formula, space group, functional, static permittivity
V2TiBi6O16, C2, ML-r²SCAN and HSE06, 34.9
ZrTh3O8, Pm-3m, ML-GGA-PBEsol, 34.3
CeHfO4, I41/amd, ML-PBE0, 33.3
Ca2MoO5, C2/m, ML-r²SCAN, 8.3